Estimates, from a fitted model

Columns: ML-estimated band gap [eV]; ML-estimated highest zone-centre phonon frequency [cm⁻¹]
In₀.₁Ga₀.₉As, 1.26, 270
K₂Ti₃Sb₂O₁₂, 3.40, 936
orthorhombic ScCoO₃ [Pnma], 1.66, 692
tetragonal Pr₀.₉₅Nd₀.₀₅ZnAsO [P4/nmm], 1.77, 432
Cu₂GeS₁.₉₅Se₁.₀₅, 1.42, 385
SrHf₀.₉₅Sn₀.₀₅N₂, 1.81, 659
Ba₁.₅₆₄Sr₀.₂H₂.₅₂₉I, 3.05, 911
Lu6Pb8OF32, 5.73, 463
CsZr₀.₃W₁.₇O₆, 3.45, 1006
BiOBr₀.₆₆I₀.₃₄, 1.94, 485
Sr0.85Ba0.15TaO2N, 2.14, 775
BaSiSnO₅, 4.64, 1007
La0.73Y0.27H3, 2.10, 1582
TaNiNO₂, 1.97, 832
Cs₂AgTb₀.₄₂Sb₀.₅₈Br₆, 2.36, 202
Sr₀.₉₆Eu₀.₀₄O, 4.17, 301
CuAl0.96Ga0.04Se2, 2.63, 373
LiEuGeS₃, 2.09, 406
Ba0.39Ge0.61Se, 1.68, 232
Tl₀.₉Ga₀.₉Sn₀.₁Se₂, 1.79, 289
SnSe1.62S0.38, 1.35, 302
Sn₀.₉₂Ti₀.₀₈O₂, 3.91, 796
Sr₂SmSbO₆, 4.01, 721
triclinic K₂Mg₃(SeO₃)₄ [P-1], 5.30, 862
K₂ZnSi₃O₈, 6.73, 1095
Ga2Se1.52O1.48 [F-43m], 2.43, 680
Cs₂CoSBr₈, 2.18, 336
CsSr₂Mg₅P₅, 1.90, 339
PSeBr9, 2.31, 420
Lu₀.₄₇Yb₀.₅₃VO₄, 3.64, 936
Na2Hg(SnS3)2, 2.57, 385
CsSnCl₀.₂₄Br₂.₇₆, 1.85, 119